crystal  symmetry  case  theory  remark  result
(111)-oriented dicalcium uranate surface  P21/c  from the bulk band edges  ML-r2SCAN  -  IP 6.3 eV
(111)-oriented KNi2 surface  Fd-3m  -  ML-r2SCAN  -  work function 2.2 eV
TiGaPd3Au4  I41md  -  ML-r2SCAN  -  free-carrier plasma frequency 3.7 eV
V3InO6  R3  -  ML-r2SCAN+U, with HSE06's ε∞  -  static k value 15
Hg3In3As2PS3  Cm  carriers: electrons  ML-HSE06 with spin-orbit coupling where it matters, over all directions  -  CBM effective mass 0.06 m_0
hafnium oxide with a largely disordered Ca3Ta metal gate  -  -  ML-r2SCAN  a learned potential made the glass; this method failed a lab check  Φm,eff 3.3 eV
Ba3ZrO5  P4/nmm  neutral O monovacancy, μ_O at the O-rich limit  ML-r2SCAN  -  formation energy E_f 6.1 eV
monolayer α-In2Se3 (tetrahedral In down) on NiSi2(110)  -  -  ML-r2SCAN+rVV10 with HSE06 band edges  this method failed a lab check  n-type Schottky barrier 0.6 eV
Y7Bi3O2  I4/mmm  (107) surface  ML-r2SCAN+rVV10  -  work function 3.2 eV
Na2Sr3CaLa2F16  C2  -  ML-r2SCAN+rVV10  -  modulus of elasticity in shear 35 GPa
melt-quenched amorphous Si0.57Mg0.43O0.79N0.52  -  -  an ML model of a learned potential  -  ρ 2.8 g cm⁻³
vanadium(110)/yttrium disilicate (110) stack  -  -  ML-r2SCAN+rVV10 with HSE06 band edges  -  n-type Schottky barrier 1.7 eV